| Crystal | Symmetry | Case | Method | Remark | Transition level ε(0/+) measured from the VBM [eV] |
|---|---|---|---|---|---|
| IrPSe | P213 | V_Se | ML-r²SCAN with HSE06 band edges | further charges may be stable | 0.87 |